Neural-network predictions for possibly hypothetical materials

ML-r2SCAN+rVV10 with HSE06 band edges run on tetragonal BaTe2 (112)/tetragonal CuGaSe2 (101) heterostructure finished: band offset VBM(film) − VBM(substrate) = 0.45 eV
an ML model of a learned potential run on amorphous Se12Si7Te81 finished: mass density ρm = 5.35 g cm⁻³